A fitted model's guesses for known or invented materials (not first-principles results).

Calculations on monoclinic AlBrF4 in P2_1/c, monoclinic (evaluated at temperature T = 300 K) with ML-r²SCAN yield a lattice heat conductivity of 3.9 W/m·K.
With ML-r²SCAN+U, we obtain for tetragonal GaZrNbO6 in P4_2nm, tetragonal (evaluated at temperature T = 300 K) a lattice heat conductivity of 4.5 W/m·K.
With ML-r²SCAN+U, we obtain for triclinic BaCo2GeO6 in P-1, triclinic (evaluated at temperature T = 300 K) a lattice heat conductivity of 8.6 W/m·K.
With ML-r²SCAN, we obtain for orthorhombic CaSn2O5 in Pmmn, orthorhombic (evaluated at temperature T = 300 K) a lattice heat conductivity of 3.7 W/m·K.